Estimates, from a fitted model

Columns: ML-estimated elastic constant C33 [GPa]; ML-estimated room-temperature thermal conductivity [W/(m K)]
Al3Zn2Cr4Ag3S14, 140 1.1
Mo2CoAl4Ge2, 280 5.8
ErMn2SiGe, 210 9
CaZn(CO3)2, 120 3.1
CrGe2, 250 3.9
Be2SiSe4, 110 6.5
GaN0.94O0.06, 370 53
CdBrF, 42 1.6